ML estimates (not calculations)

[an ML model of the study of adsorption in HSE06+D4 (starting from r²SCAN+rVV10's structures)] (010) monoclinic K3AcBr6 surface in P2_1/c: CO adsorption energy (HSE06+D4) = -0.3 eV
[ML-r²SCAN with HSE06's shift] amorphous Y43Si38Al19 oxide (remark: a learned potential made the glass; this method failed a lab check): predicted Tauc-plot optical bandgap = 6.2 eV
[ML-r2SCAN meta-GGA] CaZr3Fe9Ge9 in R32: shear modulus G = 69 GPa
[ML-r2SCAN meta-GGA] tetragonal NaCr4C4 in I4/m, C/Cr site exchange, charge: 0: energy required to interchange two atoms on nearby lattice sites = 5.5 eV
[ML-r²SCAN+rVV10] CuSn2S4 in P-31m: heat of formation = -0.4 eV per atom
[ML-r2SCAN meta-GGA] amorphous SiO2/HfO2 with an oxide layer of 75% Ga and 25% Th (remark: a learned potential made the glass; this method failed a lab check; the HfO2 is largely crystalline): Vth change = 0.02 V
[ML-HSE06 + SOC] Zn0.875Mg0.125O/GaN interface, coherently strained to (0001)-oriented GaN (remark: this method failed a lab check): E_c(GaN) - E_c(Mg0.125Zn0.875O) = 0.2 eV
[ML-DD-RSH-CAM] Ge(SO3)2 in P21/c, In on Ge's site (remark: further charges may be stable): (0/-1) level relative to the valence band maximum = 3.0 eV